Values estimated by a neural network for possibly hypothetical materials

Na₄GeP₂Pb₂O₁₂ (space group P-1); ML-DFT (r2SCAN); predicted band gap: 4.22 eV
Pt₂As₃Ga (space group P2₁); ML-DFT (r2SCAN); predicted band gap: 0.00 eV